Rough figures, taken from calculations and perturbed at random

[approximate HSE06] 3C-carborundum, V_Si–Al_Si center (remark: Al_Si–v_Si(0) can rearrange into a lower defect; Al_Si–v_Si(-1) can rearrange into a lower defect; Al_Si–v_Si can rearrange into a lower defect): (0/−1) charge transition level above the VBM = 0.4 eV
[approximate HSE06] indium gallium zinc oxide (space group P2/m), V_Ga–Sn_In center, long-range-ordered alloy (remark: the host may rearrange around Sn_In–v_Ga(+1); the host may rearrange around v_Ga(0); v_Ga can rearrange into a lower defect): complex binding energy (positive if bound) for (Sn_In-V_Ga)^• from Sn_In^• + V_Ga^× = 0.02 eV
[approximate HSE06] zincblende Si0.5Ge0.5 (space group F-43m), point defect V_Si, long-range-ordered alloy (remark: at or just beyond a band edge in HSE06): (+2/+1) charge transition level above the VBM = 0.34 eV
[approximate HSE06] monoclinic ZrO2 (space group P21/c), Mg on Zr's site next to Mg on Zr's site: complex binding energy (positive if bound) for (Mg_Zr-Mg_Zr)′′′′ from Mg_Zr′′ + Mg_Zr′′ = -0.51 eV